Estimates for ideal, clean interfaces

Formula & Theory & Remark & Interfacial work of separation [J/m2] \\
\hline
film of hexagonal Hf$_5$Al$_3$N (10-11) on hexagonal Be (0001) & ML-estimated r2SCAN+rVV10 & - & 2.86 \\
film of tetragonal Nb$_5$Ge$_3$ (110) on cubic Mo$_3$Si (110) & ML-estimated r2SCAN+rVV10 & - & 4.89 \\
film of hexagonal YbSi$_2$ (11-21) on orthorhombic SiSe$_2$ (110) & ML-estimated r2SCAN+rVV10 & this method failed a lab check: work of separation & 0.63 \\
film of cubic Ac (111) on tetragonal Sr$_4$P$_2$O (001) & ML-estimated r2SCAN+rVV10 & this method failed a lab check: work of separation & 0.8 \\
film of tetragonal WB (001) on hexagonal CuS (0001) & ML-estimated r2SCAN+rVV10 & - & 2.22 \\
I4/mmm ZrH2(101) on Fm-3m PbTe(110) & ML-estimated r2SCAN+rVV10 & this method failed a lab check: work of separation & 0.85 \\
film of cubic ScPd$_3$ (111) on tetragonal Pt$_2$Si (112) & ML-estimated r2SCAN+rVV10 & - & 3.31 \\
film of hexagonal Ho (0001) on cubic LaNi$_2$ (111) & ML-estimated r2SCAN+rVV10 & - & 2.64 \\